Machine-learning estimates, not calculations

With ML-predicted r2SCAN+rVV10, we obtain for cubic Rb2O(100) on rhombohedral NaErS2(0001) a work of separation of 0.9 J/m².